Estimates for ideal, clean interfaces

[ML-estimated r2SCAN+rVV10] La(111) coating on ilmenite-type MgTiO3(0001) (remark: this method failed a lab check: a work of adhesion's change between two substrates): interface separation energy = 1.38 J/m^2
[ML-estimated r2SCAN+rVV10] hexagonal VP(10-10) covered by cubic TbTe(100): work of separation per unit area = 1.34 J/m^2
[ML-estimated r2SCAN+rVV10] cubic LiZnN(110) covered by cubic PtAs2(110): work of separation per unit area = 1.26 J/m^2
[ML-estimated r2SCAN+rVV10] rhombohedral AgScO2(0001) covered by cubic Li2O(111): work of separation per unit area = 1.16 J/m^2
[ML-estimated r2SCAN+rVV10] P63/mmc V2AlC(0001) on F-43m BeTe(111)B (remark: this method failed a lab check: work of separation): work of separation per unit area = 2.07 J/m^2
[ML-estimated r2SCAN+rVV10] rhombohedral AlF3(10-14) covered by cubic Pt(111) (remark: this method failed a lab check: work of separation): work of separation per unit area = 0.5 J/m^2
[ML-estimated r2SCAN+rVV10] hexagonal MoN(10-10) covered by orthorhombic Y3Ge5(001): work of separation per unit area = 2.49 J/m^2
[ML-estimated r2SCAN+rVV10] orthorhombic CaZrO3(001) covered by cubic Pd(110) (remark: this method failed a lab check: work of separation): work of separation per unit area = 1.56 J/m^2
[ML-estimated r2SCAN+rVV10] cubic Co2MnGa(110) covered by cubic MgPd(110): work of separation per unit area = 3.16 J/m^2
[ML-estimated r2SCAN+rVV10] tetragonal ZnSnP2(110) covered by cubic Fe3Al(110) (remark: this method failed a lab check: work of separation): work of separation per unit area = 2.49 J/m^2
[ML-estimated r2SCAN+rVV10] cubic KMgH3(100) covered by orthorhombic CrB(111) (remark: this method failed a lab check: work of separation): work of separation per unit area = 0.66 J/m^2
[ML-estimated r2SCAN+rVV10] Ir(001) on BaWO4(101) (scheelite structure) (remark: this method failed a lab check: a work of adhesion's change between two substrates): interface separation energy = 0.81 J/m^2
[ML-estimated r2SCAN+rVV10] Pd(111) coating on scheelite-type LiYF4(112) (remark: this method failed a lab check: a work of adhesion's change between two substrates): interface separation energy = 0.57 J/m^2
[ML-estimated r2SCAN+rVV10] hexagonal NbN(10-11) covered by cubic Yb(111): work of separation per unit area = 2.24 J/m^2
[ML-estimated r2SCAN+rVV10] tetragonal FeNi(001) covered by orthorhombic Ru4Si3(001): work of separation per unit area = 4.34 J/m^2
[ML-estimated r2SCAN+rVV10] tetragonal TiSb2(110) covered by tetragonal TiAl(110): work of separation per unit area = 2.14 J/m^2
[ML-estimated r2SCAN+rVV10] orthorhombic Sr3P4(010) covered by orthorhombic ZrSi2(001) (remark: this method failed a lab check: work of separation): work of separation per unit area = 1.07 J/m^2
[ML-estimated r2SCAN+rVV10] cubic RuGe(100) covered by cubic Mo(100) (remark: this method failed a lab check: work of separation): work of separation per unit area = 4.26 J/m^2
[ML-estimated r2SCAN+rVV10] Fddd TiSi2(111) on Pm-3m NbIr3(100): work of separation per unit area = 5.04 J/m^2
[ML-estimated r2SCAN+rVV10] tetragonal Cu2ZnGeSe4(101) covered by cubic Pt(100) (remark: this method failed a lab check: work of separation): work of separation per unit area = 2.52 J/m^2
[ML-estimated r2SCAN+rVV10] hexagonal Ti2AlC(0001) covered by cubic LaSb(100): work of separation per unit area = 2.38 J/m^2
[ML-estimated r2SCAN+rVV10] tetragonal Co2B(110) covered by hexagonal AuSn(10-11): work of separation per unit area = 3.8 J/m^2
[ML-estimated r2SCAN+rVV10] Be(0001) coating on ZrO2(−111) (baddeleyite type) (remark: this method failed a lab check: a work of adhesion's change between two substrates): interface separation energy = 1.21 J/m^2
[ML-estimated r2SCAN+rVV10] tetragonal PrOCl(001) covered by tetragonal BaWO4(001): work of separation per unit area = 0.83 J/m^2